Estimates, from a fitted model

ML-estimated band gap [eV]:
Ca0.45Cd0.55CO3 (R-3c) = 5.33
Cs2LiYI6 = 4.14
La2SnO4 = 3.08
Se2.7Te0.3Os = 0.72
Ga1.95Ag0.1S2.9 = 2.78
Cd2SrMoO6 = 3.01
Rb2.7Cs0.3Au2Cl7 = 1.90
VCrIrO5 = 1.37